A fitted model's guesses for real and hypothetical materials (not simulated directly)

ML-DD-RSH-CAM gives Mg incorporated on the Sc sublattice (Mg(Sc)) in Bi1 O4 Sc1 (Cmmm, no. 65) (remark: further charges may be stable) an ε(0/1-) − E_v of 1.39 eV.
ML-r2SCAN+rVV10 with HSE06 band edges gives Lu on Sb's site in Sb2Te2S (R-3m) (remark: further charges may be stable) an ε(0/1-) − E_v of 0.73 eV.
ML-r2SCAN with HSE06 band edges predicts that Cr on Hf's site in Hf2TiCr2O12 (P213) (remark: further charges may be stable) has an ε(0/1-) − E_v of 2.32 eV.
ML-HSE gives N incorporated on the O sublattice (N(O)) in Ga1 O4 V1 (P-1, no. 2) (remark: further charges may be stable) an ε(0/1-) − E_v of 2.14 eV.
ML-HSE gives H in an interstitial position (H(i)) in Ga1 O4 Ta1 (P2/c, no. 13) (remark: further charges may be stable) an ε(0/1-) − E_v of 4.81 eV.
ML-HSE gives Mg on Al's site in Al4B6O15 (R3) (remark: further charges may be stable) an ε(0/1-) − E_v of 0.86 eV.
ML-PBE0 gives Al on Si's site in ZrSiO4 (I41/amd) (remark: further charges may be stable) an ε(0/1-) − E_v of 1.08 eV.
ML-HSE predicts that N incorporated on the S sublattice (N(S)) in Ag2 S4 Si1 Sr1 (I222, no. 23) (remark: further charges may be stable) has an ε(0/1-) − E_v of 0.00 eV.
ML-HSE gives Li incorporated on the Hg sublattice (Li(Hg)) in Au2 Hg1 S4 Sn1 (C2/m, no. 12) (remark: further charges may be stable) an ε(0/1-) − E_v of 0.05 eV.
ML-DD-RSH-CAM gives H in an interstitial position (H(i)) in Ba1 Nb2 O6 (Pbam, no. 55) (remark: further charges may be stable) an ε(0/1-) − E_v of 4.89 eV.
ML-r2SCAN+rVV10 with HSE06 band edges predicts that Li incorporated on the Te sublattice (Li(Te)) in Ba16 Ge1 Si3 Te8 (Imm2, no. 44) (remark: further charges may be stable) has an ε(0/1-) − E_v of 0.56 eV.
ML-r2SCAN with HSE06 band edges predicts that a H-site vacancy (V(H)) in Cs4 H10 Mg3 (Cmce, no. 64) (remark: further charges may be stable) has an ε(0/1-) − E_v of 3.92 eV.
ML-r2SCAN with HSE06 band edges gives C incorporated on the N sublattice (C(N)) in Ga1 In1 N2 (I-42d, no. 122) (remark: further charges may be stable) an ε(0/1-) − E_v of 0.91 eV.
ML-r2SCAN+rVV10 with HSE06 band edges gives a Se-site vacancy (V(Se)) in Al2 S1 Se2 (I41md, no. 109) (remark: further charges may be stable) an ε(0/1-) − E_v of 2.89 eV.
ML-DD-RSH-CAM gives Mg incorporated on the Ga sublattice (Mg(Ga)) in Al4 Ga1 Sb5 (Imm2, no. 44) (remark: further charges may be stable) an ε(0/1-) − E_v of 0.01 eV.
ML-HSE predicts that N incorporated on the Te sublattice (N(Te)) in Ag1 Al3 As2 Te2 (P-4m2, no. 115) (remark: further charges may be stable) has an ε(0/1-) − E_v of 0.09 eV.